MgO2H2(0001) (P-3m1) deposited on MgB2(10-11) (P6/mmm) by ML-r²SCAN+rVV10 -> d_min (film–substrate) 1.92 angstrom
CaI2(0001) (P-3m1) deposited on Nb5N6(10-10) (P6_3/mcm) by ML-r²SCAN+rVV10 -> d_min (film–substrate) 2.97 angstrom
Fm-3m PbS(110) on Fm-3m HoTe(100) by ML-r²SCAN+rVV10 -> d_min (film–substrate) 2.63 angstrom
Pt6Si5(001) (P2_1/m) deposited on AlN(10-10) (P6_3mc) by ML-r²SCAN+rVV10 -> d_min (film–substrate) 1.80 angstrom
P63/mmc MnTe(11-20) on Pm-3m LaPd3(100), fit 4 by ML-r²SCAN+rVV10 -> d_min (film–substrate) 2.55 angstrom
Pm-3m PdCu3(100) on P63mc ZnO(11-20), fit 2 by ML-r²SCAN+rVV10 -> d_min (film–substrate) 1.99 angstrom
P4/mmm FeNi(001) on Ima2 Ba2In2O5(100) by ML-r²SCAN+rVV10 -> d_min (film–substrate) 1.83 angstrom
GaSe(0001) (P6_3/mmc) deposited on SrHCl(001) (P4/nmm) by ML-r²SCAN+rVV10 -> d_min (film–substrate) 3.53 angstrom